Predictions of a model fitted to DFT for real and hypothetical materials (not simulated directly):

| Formula | Theory | Remark | Static dielectric constant |
|---|---|---|---|
| amorphous Al2O3-ZrO2-HfO2 (molar ratio 27.4:42:30.6) | ML-DFT-r2SCAN | a learned potential made the glass | 16.3 |
| amorphous WO3-ZrO2-TiO2 (molar ratio 80:18:2) | ML-DFT-r2SCAN | a learned potential made the glass | 11.7 |
| amorphous SiO2-La2O3-Al2O3 (molar ratio 87.6:6.2:6.2) | ML-DFT-r2SCAN | a learned potential made the glass | 5.87 |
| amorphous SiO2-GeO2-B2O3 (molar ratio 61.8:25.8:12.4) | ML-DFT-r2SCAN | a learned potential made the glass | 4.11 |
| amorphous Ge43Si10As8Se39 | ML-DFT-r2SCAN | a learned potential made the glass | 17.1 |
| amorphous In2O3-SiO2-SnO2-MgO (molar ratio 38.9:31.9:20.8:8.3) | ML-DFT-r2SCAN | a learned potential made the glass | 12.6 |
| amorphous Ta2O5-SiO2-BaO (molar ratio 52.7:24.4:22.9) | ML-DFT-r2SCAN | a learned potential made the glass | 14.9 |
| amorphous SiO2-BaO (molar ratio 92:8) | ML-DFT-r2SCAN | a learned potential made the glass | 4.84 |
| amorphous Bi40As28K18Sb14 | ML-DFT-r2SCAN | a learned potential made the glass | 29.7 |
| amorphous ZnO-ZrO2 (molar ratio 68:32) | ML-DFT-r2SCAN | a learned potential made the glass | 17.4 |
| amorphous Ga2O3-SnO2-WO3-In2O3 (molar ratio 69.8:22.4:5.2:2.6) | ML-DFT-r2SCAN | a learned potential made the glass | 12.1 |
| amorphous Si77Sr17Nb6 oxide | ML-DFT-r2SCAN | a learned potential made the glass | 6.08 |
| amorphous Sb20Zr11Te42Se27 | ML-DFT-r2SCAN | a learned potential made the glass | 32.4 |
| amorphous La0.55Si0.45O0.92N0.54 | ML-DFT-r2SCAN | a learned potential made the glass | 18.9 |
| amorphous Ta2O5-TiO2 (molar ratio 88.7:11.3) | ML-DFT-r2SCAN | a learned potential made the glass | 19.8 |
| amorphous ZnO-Y2O3 (molar ratio 83.7:16.3) | ML-DFT-r2SCAN | a learned potential made the glass | 14.6 |
| amorphous Hf62Al27Mg11 oxide | ML-DFT-r2SCAN | a learned potential made the glass | 15.8 |
| amorphous Ta74La26 oxide | ML-DFT-r2SCAN | a learned potential made the glass | 19.7 |
| amorphous ZrO1.5N0.33 | ML-DFT-r2SCAN | a learned potential made the glass | 26.6 |
| amorphous Zn55W32In13 oxide | ML-DFT-r2SCAN | a learned potential made the glass | 13.0 |
| amorphous ZrO2-MgO-TiO2-HfO2 (molar ratio 48:26:20:6) | ML-DFT-r2SCAN | a learned potential made the glass | 21.4 |
| amorphous Si65N19W16 at 2.348 g/cm³ | ML-DFT-r2SCAN | a learned potential made the glass | 16.1 |
| amorphous Al0.54Si0.39Sc0.07O0.32N0.92 | ML-DFT-r2SCAN | a learned potential made the glass | 10.2 |
| amorphous Si0.31B0.4H0.29 (2.020 g/cc) | ML-DFT-r2SCAN | a learned potential made the glass | 14.0 |